Predictions of a model fitted to DFT for real and hypothetical materials

| Crystal | Space group | System | Functional | Remark | Result |
|---|---|---|---|---|---|
| La4In4O11 | P1 | (11-1) surface | ML-r2SCAN | - | valence band maximum below the vacuum level 4.5 eV |
| Eu2O3 | P-3m1 | - | ML-PBEsol+U | - | static dielectric constant ε_0 21 |
| Hf5Pd16W7Se4 | C2/m, #12 | - | ML-r2SCAN | - | room-temperature resistivity 75 μΩ-cm |
| AgCuCoGeS4 | P-1, #2 | (100)-oriented surface | ML-r2SCAN+rVV10 | - | surface energy γ 0.6 J m⁻² |
| LaCu2Ge2 | I4/mmm, #139 | (112)-oriented surface | an ML model of the study of adsorption in HSE06 (starting from r2SCAN's structures) | - | HSE06 adsorption energy of CO -0.8 eV |
| BiIrSbO7 | P-1 | - | ML-HSE06, on the structure from r2SCAN+U | - | ε_∞ 8.0 |
| film of LaZn5 on α-Ga2O3 (0001) | - | - | ML-r2SCAN with HSE06 band edges | this method failed a lab check | electron barrier height 0.3 eV |
| Ca2La2BaTi3O12 | P1, #1 | (001)-oriented surface | ML-r2SCAN | - | surface energy γ 1.1 J m⁻² |
| Ti3Fe2Ru | P4/mmm, #123 | - | ML-r2SCAN | - | ω_p 3.6 eV |
| a-Hf0.76Si0.17Ta0.07O2.035 | - | - | ML-r2SCAN+rVV10 | a learned potential made the glass | formation energy per atom -3.5 eV per atom |
| Na3Ca2NpS6 | C2/m | - | ML-r2SCAN+rVV10 | - | average lattice thermal conductivity κ_L at 300 K without isotope scattering (Boltzmann transport equation, r2SCAN) 2.8 W/(m·K) |
| SnCd3Co5Mn3F24 | P1 | - | ML-HSE06 | - | enthalpy of formation -2.5 eV per atom |
| CrCo6NiPo8Se8 | P-62m, #189 | - | ML-r2SCAN+rVV10 | - | modulus of rigidity (G) 37 GPa |
| La(NO3)3 | P21/c | (100) surface, from the bulk band edges | ML-r2SCAN+rVV10 | - | valence band maximum below the vacuum level 8.6 eV |
| Pd4Se (001) (P-421c) on top of CaNb2O4 (010) (Pbcm) | - | - | ML-r2SCAN+rVV10 | this method failed a lab check | ideal work of separation (W_sep) 1.9 J m⁻² |
| Sr11As4Te5 | P-1, #2 | - | ML-r2SCAN+rVV10 | - | modulus of rigidity (G) 19 GPa |
| Mg14BeGa | Amm2, #38 | - | ML-r2SCAN | - | estimated energy gap 0.0 eV |
| Sc2MgGeO6 | P21/c, #14 | - | ML-HSE06 | without LO-TO splitting | highest-frequency Γ mode without LO–TO splitting 721 cm^-1 |
| Ce7Ni3 | P63mc | (10-10) surface | ML-r2SCAN | - | surface energy γ 1.0 J m⁻² |
| Ga0.375Al0.625N/Mg0.375Cd0.25Zn0.375O grown on GaN(0001) | - | - | ML-HSE06 with spin–orbit coupling | this method failed a lab check | conduction band offset ΔE_c (positive if lower in Al0.625Ga0.375N) -1.2 eV |
| IrLaTe | R3m, #160 | - | ML-PBEsol | - | estimated energy gap 0.0 eV |
| Cs3WF8 | I-42m, #121 | - | ML-HSE06 | - | ε_∞ 2.2 |
| PtSnSe | Pca21, #29 | N_Se, at the allowed chemical potentials that minimize its formation energy | ML-r2SCAN with HSE06 band edges | further charges may be stable | formation energy (E_F = E_g/2) 4.3 eV |
| Pm-3m KMgF3(100) on P3121 Se(10-10) | - | - | ML-r2SCAN+rVV10 with HSE06 band edges | - | valence band offset ΔE_v (positive if lower in Se) -3.7 eV |